Output of a DFT surrogate for possibly hypothetical materials (not first-principles results):

ML-DFT (r2SCAN) run on BaNb2Tl2Mo4O21 in Cmcm, (130) surface finished: ionization energy = 7.2 eV
ML-DFT (r2SCAN) run on Si4B12O13 in P-3m1, (21-30) surface finished: ionization energy = 5.5 eV
ML-DFT (r2SCAN) run on MnHfO3 in P63cm, (11-20) surface finished: ionization energy = 4.7 eV
ML-r²SCAN+rVV10 run on Dy2Se3 in C2/m, (111) surface (remark: 4f levels left out) finished: ionization energy = 5.7 eV
ML-r²SCAN+U run on PbO in I-4m2, (112) surface finished: ionization energy = 4.9 eV
ML-DFT (r2SCAN) run on Sr2SiB2S3O4 in R-3, (11-23) surface finished: ionization energy = 5.5 eV
ML-r²SCAN+D4 run on Al2PBr3 in I-42d, (110) surface finished: ionization energy = 6.5 eV
ML-DFT (r2SCAN) run on InV6Se8 in P-1, (011) surface finished: ionization energy = 4.8 eV
ML-DFT (r2SCAN) run on CeSeO4 in P21/c, (110) surface finished: ionization energy = 7.0 eV
ML-DFT (r2SCAN) run on BaLu2O4 in C2/m, (100) surface finished: ionization energy = 3.1 eV
ML-r²SCAN+U+rVV10 run on AlVInTe2O2 in P4122, (110) surface finished: ionization energy = 4.7 eV
ML-DFT (r2SCAN) run on GaLu3O6 in Cmc21, (010) surface finished: ionization energy = 6.4 eV
ML-DFT (r2SCAN) run on Mg2RhHfVO8 in C2, (100) surface finished: ionization energy = 5.2 eV
ML-DFT (r2SCAN) run on Y2Se2Te in I4/mmm, (114) surface finished: ionization energy = 5.2 eV
ML-DFT (r2SCAN) run on LaCuTa2O8 in P-1, (100) surface finished: ionization energy = 6.6 eV
ML-r²SCAN+rVV10 run on Ga4SnTe7 in Pc, (100) surface finished: ionization energy = 5.2 eV
ML-r²SCAN+rVV10 run on Sr3SeS2 in Cc, (010) surface finished: ionization energy = 4.6 eV
ML-r²SCAN+rVV10 run on Fr6In2Tc2IrN2O8 in C2/c, (110) surface finished: ionization energy = 2.0 eV
ML-r²SCAN+rVV10 run on NaCd2InO4 in R32, (10-10) surface finished: ionization energy = 5.2 eV
ML-DFT (r2SCAN) run on SmSbO4 in P-1, (01-1) surface (remark: 4f levels left out) finished: ionization energy = 6.5 eV
ML-r²SCAN+U run on MgMnTeO6 in P312, (0001) surface finished: ionization energy = 8.0 eV
ML-r²SCAN+rVV10 run on Rb2Pt3Se4 in Fmmm, (013) surface finished: ionization energy = 4.3 eV
ML-DFT (r2SCAN) run on ordered Ba0.5Ca0.5SnO3 in Pmc21, (100) surface finished: ionization energy = 4.7 eV
ML-DFT (r2SCAN) run on K4Na2Ta3Nb6Sb3O33 in P212121, (010) surface finished: ionization energy = 6.1 eV